| compound | space group | method | energy separation between the two lowest conduction bands [eV] |
|---|---|---|---|
| tetragonal KAgI2 | P-42_1m, #113 | ML-r2SCAN+rVV10 | 1.2 |
| LiZnVO4 | Cm | ML-r2SCAN+rVV10 | 0.1 |